Compound & Space group & Case & Method & Remark & Result \\
\hline
LuNbO4 & I41/a & V on Nb's site, in the growth that favours it most & ML-r2SCAN with HSE06 band edges & further charges may be stable & formation energy (charge -1, Fermi level at VBM) 3.85 eV \\
Al$_2$MgSTe$_4$ & I$\bar{4}$ & - & ML-r2SCAN+rVV10 & - & F$_{vib}$ including zero-point energy at 1000 K -425 meV per atom \\